Estimated by a model fitted to DFT

ML-predicted r2SCAN+rVV10 gives the tetragonal Hf3Si2(110)/tetragonal HfH2(112) interface a W_sep of 2.95 J/m^2.
ML-predicted r2SCAN+rVV10 gives the NaCl-type ThP(100)/tetragonal Hf2Si(101) interface a W_sep of 2.36 J/m^2.
ML-predicted r2SCAN+rVV10 predicts that P63/mmc Zn(0001) on P63/mmc Zr(10-10) has a W_sep of 2.87 J/m^2.
ML-predicted r2SCAN+rVV10 predicts that the cubic CoSi2(110)/orthorhombic CdP2(100) interface (remark: this method failed a lab check: work of separation) has a W_sep of 1.39 J/m^2.
ML-predicted r2SCAN+rVV10 gives the hexagonal NiSb(10-11)/cubic PbTe(110) interface (remark: this method failed a lab check: work of separation) a W_sep of 1.18 J/m^2.
ML-predicted r2SCAN+rVV10 gives V(110) on ZrN(001) (rock salt structure) (remark: this method has passed no lab check, and failed one on pairs that react) a W_sep of 3.3 J/m^2.
ML-predicted r2SCAN+rVV10 gives the hexagonal Be(0001)/monoclinic In2Ge2O7(110) interface (remark: this method failed a lab check: work of separation) a W_sep of 1.86 J/m^2.
ML-predicted r2SCAN+rVV10 gives I-4 ZnAl2Se4(100) on P4/nmm CaHCl(001) a W_sep of 0.21 J/m^2.
ML-predicted r2SCAN+rVV10 predicts that the trigonal SiTe2(01-11)/orthorhombic Cu2ZnSiS4(110) interface (remark: this method failed a lab check: work of separation) has a W_sep of 0.27 J/m^2.
ML-predicted r2SCAN+rVV10 predicts that the rhombohedral LiRhO2(10-14)/tetragonal GeO2(110) interface has a W_sep of 1.39 J/m^2.
ML-predicted r2SCAN+rVV10 gives Fddd TiSi2(111) on P4/mmm PdHg(101) a W_sep of 2.09 J/m^2.
ML-predicted r2SCAN+rVV10 predicts that the tetragonal TiAlN2(001) [rock salt (100)]/pyrite-type PdAs2(110) interface has a W_sep of 1.77 J/m^2.
ML-predicted r2SCAN+rVV10 predicts that the CsCl-type TiRe(100)/cubic GaP(110) interface (remark: this method failed a lab check: work of separation) has a W_sep of 3.43 J/m^2.
ML-predicted r2SCAN+rVV10 gives the fcc Cu(111)/hexagonal Sr3GaN3(0001) interface (remark: this method failed a lab check: work of separation) a W_sep of 1.49 J/m^2.
ML-predicted r2SCAN+rVV10 predicts that the cubic Laves phase LuIr2(110)/H-phase Ti2AlN(0001) interface has a W_sep of 5.28 J/m^2.
ML-predicted r2SCAN+rVV10 predicts that the tetragonal KGa3(112)/rhombohedral Ca2AsI(10-14) interface has a W_sep of 0.72 J/m^2.
ML-predicted r2SCAN+rVV10 gives P63/mmc Mo2GaC(0001) on Fddd TiSi2(001) a W_sep of 4.79 J/m^2.
ML-predicted r2SCAN+rVV10 gives the orthorhombic Ca3SiO(110)/trigonal Nd2O2Se(0001) interface a W_sep of 0.91 J/m^2.
ML-predicted r2SCAN+rVV10 gives the TiAl(101)/LiF(001) (rock salt type) interface (remark: this method failed a lab check: a work of adhesion's change between two substrates) a W_sep of 0.36 J/m^2.
ML-predicted r2SCAN+rVV10 predicts that I4/mcm Ta2Si(211) on P63/mmc MoSe2(0001) (remark: this method failed a lab check: work of separation) has a W_sep of 0.91 J/m^2.
ML-predicted r2SCAN+rVV10 gives the hexagonal Ti2GaC(0001)/orthorhombic LaAsTe(001) interface (remark: this method failed a lab check: work of separation) a W_sep of 2.81 J/m^2.
ML-predicted r2SCAN+rVV10 gives the body-centered cubic K(110)/monoclinic NbSb2(20-1) interface a W_sep of 1.07 J/m^2.
ML-predicted r2SCAN+rVV10 predicts that the tetragonal YSi2(103)/cubic TiC(100) interface has a W_sep of 1.95 J/m^2.
ML-predicted r2SCAN+rVV10 predicts that Pm-3m Sr3BiN(110) on I-42d CuBSe2(101) has a W_sep of 1.48 J/m^2.
ML-predicted r2SCAN+rVV10 predicts that Fm-3m LaN(100) on P-3m1 MgO2H2(0001) has a W_sep of 0.91 J/m^2.
ML-predicted r2SCAN+rVV10 gives the Ba(110)/Mo2N(101) (anti-anatase type) interface (remark: this method has passed no lab check, and failed one on pairs that react) a W_sep of 2.37 J/m^2.
ML-predicted r2SCAN+rVV10 predicts that the fcc Cu(111)/cubic TiW(100) [bcc (100)] interface has a W_sep of 3.37 J/m^2.
ML-predicted r2SCAN+rVV10 predicts that the cubic FeRh(110)/orthorhombic BaPd(111) interface has a W_sep of 2.1 J/m^2.
ML-predicted r2SCAN+rVV10 predicts that the tetragonal MoO2(001)/tetragonal Ti5Se4(110) interface has a W_sep of 1.51 J/m^2.
ML-predicted r2SCAN+rVV10 predicts that the face-centered cubic Rh(111)/tetragonal BaHI(001) interface (remark: this method failed a lab check: work of separation) has a W_sep of 0.88 J/m^2.
ML-predicted r2SCAN+rVV10 gives the monoclinic Pt5Se4(001)/cubic Rb2O(110) interface (remark: this method failed a lab check: work of separation) a W_sep of 1.13 J/m^2.
ML-predicted r2SCAN+rVV10 gives the tetragonal Ti3Ge(110)/cubic Nb3Sn(100) interface a W_sep of 3.4 J/m^2.